1. junction between InP and Al0.375Ga0.625As0.4375Sb0.5625 grown on GaSb(001): ML-HSE06 + SOC (remark: this method failed a lab check) valence band offset of InP with respect to Al0.375Ga0.625As0.4375Sb0.5625 -0.56 eV
2. IrTe2 contact to 3C-SiC(110): ML-r2SCAN with HSE06 band edges (remark: this method failed a lab check) Ec − EF at the interface 0.52 eV
3. crystalline Ta3TiN4 on an amorphous Al2O3 substrate, with 7 interfacial O atoms per nm²: ML-r2SCAN (remark: a learned potential made the glass) W_sep (unrelaxed) 3.86 J/m2
4. CuRuTaO6 in Pnn2: ML-r2SCAN+U (remark: without LO-TO splitting) maximum zone-center phonon frequency (no LO-TO splitting) 824 cm⁻¹
5. amorphous SiO2/HfO2 with an oxide layer of 75% Ge and 25% Li: ML-r2SCAN (remark: a learned potential made the glass; this method failed a lab check; the HfO2 is largely crystalline) ΔVT -0.387 V
6. ZrPt3 contact to α-Ga2O3(11-20): ML-r2SCAN with HSE06 band edges (remark: this method failed a lab check) Ec − EF at the interface 0.95 eV
7. YMnFeSi2 in I-4m2, (1110) face: ML-r2SCAN specific surface energy 1.71 J/m2
8. amorphous Y72La28 oxide: ML-r2SCAN with HSE06's shift (remark: a learned potential made the glass; this method failed a lab check) estimated Tauc gap energy ET 5.13 eV
9. amorphous O53Al32P15: ML-r2SCAN (remark: a learned potential made the glass) ρ 2.87 g/cm^3
10. Sr2RuIr3P4 in P-4m2: ML-r2SCAN Drude plasma energy ħΩ_p 3.75 eV
11. Ca5VP4 in R-3m, (01-12) face: ML-r2SCAN+rVV10 specific surface energy 0.80 J/m2
12. Ti3MoIn4 in R-3m: ML-r2SCAN bulk elastic modulus 108 GPa
13. monolayer PtSe2 on Hf(0001): ML-r2SCAN+rVV10 Wad (unrelaxed) 3.02 J/m2
14. amorphous Hf50Zr23Sr16Mg11 oxynitride with 6% N: ML-r2SCAN+rVV10 (remark: a learned potential made the glass) energy of formation from the elements -3.47 eV atom⁻¹
15. YPt2 contact to diamond(110): ML-r2SCAN with HSE06 band edges (remark: this method failed a lab check) Ec − EF at the interface 4.11 eV
16. Be3Zn3Te2O12 in P21/c: ML-HSE06 (remark: without LO-TO splitting) maximum zone-center phonon frequency (no LO-TO splitting) 958 cm⁻¹
17. SeS3 in P21: ML-r2SCAN estimated band-gap energy 1.93 eV
18. ZrF4 in P21/c, Sc on Zr's site: ML-HSE06 (remark: further charges may be stable) acceptor level (0/-) above Ev 1.41 eV
19. germanium-silicon-sulfur glass (28 at.% Ge, 12 at.% Si and 60 at.% S): ML-r2SCAN+D3 (remark: a learned potential made the glass) estimated bandgap without tail states 2.29 eV
20. La2O2Se in P-3m1, (01-14) face, from the bulk band edges: ML-HSE06 ionization energy 5.25 eV
21. ScF3(110) [Pm-3m]/Mo3Si(100) [Pm-3n], lattice match 2: ML-r2SCAN+rVV10 (remark: this method failed a lab check) ideal work of separation 1.28 J/m2
22. Mn3Mg in P4/mmm, (103) surface: ML-r2SCAN specific surface energy 1.41 J/m2
23. KPd4Se2 in Cmmm, (010) surface: ML-r2SCAN energy of adsorption of OH (r²SCAN meta-GGA) -0.05 eV
24. Nb3Sb contact to AlGaN2(0001): ML-r2SCAN with HSE06 band edges (remark: this method failed a lab check) Ec − EF at the interface 1.42 eV